These calculated values have been blurred a little, so none is exact.

Approximate dielectric-dependent hybrid+SOC | an YInO3/BaTiO3 heterostructure (substrate: La0.5Y0.5Al0.25In0.75O3(001)) | hole barrier from the first layer into the second | -0.01 eV
What does approximate r²SCAN give for the free energy of segregation to grain boundaries of the Au host with Ru solute at T = 750 K? -0.16 eV.
According to approximate HSE, the binding energy (positive if they attract) (between neutral defects) for interstitial F next to interstitial F in monoclinic ZrO2 (P21/c) (remark: the host may rearrange around F_i–F_i(0); the host may rearrange around F_i(0); F_i can rearrange into a lower defect) equals 1.47 eV.
According to approximate r2SCAN+rVV10 with HSE06 band edges, the valence offset (film less substrate) for P6/mmm Li3N(10-10) on P-1 Nb2Se9(010) equals about -0.8 eV.
Note that the approximate HSE06+SOC electron barrier from the first layer into the second for an AlSb0.0625P0.9375/Ga0.875In0.125P heterostructure (substrate: GaAs(001)) is about 0.4 eV.
When Hf interstitial migration in LaAlO3 (LAO) (R-3c, rhombohedral, q = +2, unpaired electrons: 2) (remark: In HSE06 the form with 0 unpaired electrons is 0.05 eV lower, and its own barrier is 2.66 eV) is treated with approximate r²SCAN, the migration barrier (in all three dimensions) is 2.57 eV.
Within approximate HSE06+SOC, the hole barrier from the first layer into the second for an Al0.875Ga0.125As0.75P0.25/GaAs heterostructure (substrate: GaAs(001)) comes to about -0.6 eV.
Method: approximate HSE06+SOC; property: electron barrier from the first layer into the second; structure: an InP/CdSe0.375S0.625 heterostructure (substrate: InP(110)) (remark: this method failed a lab check: barrier for electrons); value: about -0.43 eV.
Entry for C on N's site next to C on N's site in wurtzite AlN (P63mc): approximate r²SCAN metastable transition level above valence band (+2/+1) = about 0.93 eV.
